Machine-learning estimates, not calculations

zinc-blende AlAs (space group F-43m), vacancy of Al next to a vacancy of Al; ML-predicted HSE06; binding energy (positive if they attract) (v_Al(0) + v_Al(0) → v_Al–v_Al(0)): 0.94 eV
diamond cubic silicon, Au-Au pair (Au_Si–Au_Si); estimated HSE06; binding energy (positive if they attract) (Au_Si(-1) + Au_Si(0) → Au_Si–Au_Si(-1)): 1.57 eV
α-gallium nitride, N-Zr pair (N_i–Zr_Ga); ML-predicted HSE06; binding energy (positive if they attract) (Fermi level at the valence band's top): -0.82 eV
wurtzite zinc oxide, Li-vacancy pair (Li_i–V_O); surrogate HSE06; binding energy (positive if they attract) (v_O(0) + Li_i(+1) → v_O–Li_i(+1)): 0.1 eV
zircon-type hafnium silicate, P-As pair (P_Si–As_Hf); estimated HSE06; binding energy (positive if they attract) (As_Hf(-1) + P_Si(-1) → As_Hf–P_Si(-2)): 1.27 eV
hafnium oxide (space group Pca21, No. 29), Sc-Cu pair (Sc_Hf–Cu_Hf); estimated HSE06; binding energy (positive if they attract) (between neutral defects): 0.93 eV
α-quartz SiO2 (space group P3221), As on O's site next to C on Si's site; ML-predicted HSE06; binding energy (positive if they attract) (As_O(+1) + C_Si(+1) → As_O–C_Si(+2)): 3.63 eV
sapphire (alumina), H-Li pair (H_i–Li_Al); estimated HSE06; binding energy (positive if they attract) (Li_Al(-2) + H_i(+1) → Li_Al–H_i(-1)): 1.7 eV
β-gallium oxide, Fe-C pair (Fe_Ga–C_O); ML-predicted HSE06; binding energy (positive if they attract) (C_O(+4) + Fe_Ga(0) → C_O–Fe_Ga(+4)): -0.02 eV
4H-silicon carbide (space group P63mc, No. 186), F-Co pair (F_i–Co_i); estimated HSE06; binding energy (positive if they attract) (Co_i(+1) + F_i(+1) → Co_i–F_i(+2)): 0.41 eV
rhombohedral lanthanum aluminate, Fe-Ca pair (Fe_i–Ca_La); estimated HSE06; binding energy (positive if they attract) (Fermi level at the valence band's top): 0.91 eV
ordered Hf0.5Zr0.5O2 (space group Pc, No. 7), vacancy-Be pair (V_Zr–Be_Hf), alloy in an ordered configuration; estimated HSE06; binding energy (positive if they attract) (Be_Hf(-2) + v_Zr(0) → Be_Hf–v_Zr(-2)): 1.11 eV
α-tin monoxide (space group P4/nmm, No. 129), H-Cr pair (H_i–Cr_i); ML-estimated HSE06; binding energy (positive if they attract) (between neutral defects): 0.54 eV
IGZO (space group P2/m, No. 10), P-Al pair (P_O–Al_Zn), alloy in an ordered configuration; ML-HSE06; binding energy (positive if they attract) (Al_Zn(+1) + P_O(-1) → Al_Zn–P_O(0)): 0.57 eV
CuAu-I ordered In0.5Ga0.5As, Zn-Al pair (Zn_Ga–Al_In), alloy in an ordered configuration; ML-predicted HSE06; binding energy (positive if they attract) (Fermi level at mid-gap): -0.01 eV
cuprite cuprous oxide, La-Ga pair (La_Cu–Ga_Cu); surrogate HSE06; binding energy (positive if they attract) (Fermi level at the valence band's top): -1.73 eV
zinc-blende cadmium telluride (space group F-43m, No. 216), Mg-Hf pair (Mg_Cd–Hf_Cd); ML-estimated HSE06; binding energy (positive if they attract) (Hf_Cd(+2) + Mg_Cd(0) → Hf_Cd–Mg_Cd(+2)): 0.05 eV
BN (space group F-43m), Fe on B's site next to a vacancy of N; ML-HSE06; binding energy (positive if they attract) (Fermi level at the valence band's top): 0.86 eV
monoclinic ZrO2 (space group P21/c), Sr on Zr's site next to Zr on O's site; ML-estimated HSE06; binding energy (positive if they attract) (Fermi level at the conduction band's bottom): 0.04 eV
cubic gallium antimonide, vacancy-O pair (V_Sb–O_Sb); ML-predicted HSE06; binding energy (positive if they attract) (between neutral defects): 1.06 eV
rutile germanium dioxide (space group P42/mnm, No. 136), Cu-Fe pair (Cu_i–Fe_Ge); ML-predicted HSE06; binding energy (positive if they attract) (between neutral defects): 3.24 eV
bixbyite indium oxide, Ca-Ca pair (Ca_In–Ca_In); ML-estimated HSE06; binding energy (positive if they attract) (Ca_In(-1) + Ca_In(-1) → Ca_In–Ca_In(-2)): -0.46 eV
carbon (space group Fd-3m, No. 227), Mn-P pair (Mn_i–P_C); ML-predicted HSE06; binding energy (positive if they attract) (P_C(+1) + Mn_i(+2) → P_C–Mn_i(+3)): -1.82 eV
wurtzite aluminum nitride (space group P63mc, No. 186), N-Cr pair (N_i–Cr_i); ML-estimated HSE06; binding energy (positive if they attract) (Cr_i(-1) + N_i(-1) → Cr_i–N_i(-2)): 2.08 eV
zinc-blende gallium phosphide (space group F-43m, No. 216), Te-Al pair (Te_P–Al_Ga); ML-estimated HSE06; binding energy (positive if they attract) (between neutral defects): 0.01 eV
β-silicon nitride, O-Li pair (O_i–Li_i); ML-estimated HSE06; binding energy (positive if they attract) (between neutral defects): 4.04 eV
cubic gallium arsenide, P-Ag pair (P_As–Ag_Ga); surrogate HSE06; binding energy (positive if they attract) (Ag_Ga(-1) + P_As(0) → Ag_Ga–P_As(-1)): 0.24 eV
zinc-blende Si0.5Ge0.5, P-Ag pair (P_Ge–Ag_Ge), alloy in an ordered configuration; estimated HSE06; binding energy (positive if they attract) (Fermi level at mid-gap): 0.62 eV
wurtzite beryllium oxide (space group P63mc, No. 186), Ni-Se pair (Ni_i–Se_O); ML-estimated HSE06; binding energy (positive if they attract) (Fermi level at the conduction band's bottom): 0.42 eV
diamond-cubic Ge (space group Fd-3m), P on Ge's site next to interstitial Ge; estimated HSE06; binding energy (positive if they attract) (Fermi level at the valence band's top): -0.2 eV
rutile SnO2 (space group P42/mnm), Li on Sn's site next to a vacancy of O; ML-predicted HSE06; binding energy (positive if they attract) (Li_Sn(-2) + v_O(+2) → Li_Sn–v_O(0)): 2.88 eV
zirconium silicate (space group I41/amd, No. 141), C-Be pair (C_i–Be_Si); ML-HSE06; binding energy (positive if they attract) (Be_Si(-2) + C_i(0) → Be_Si–C_i(-2)): 0.85 eV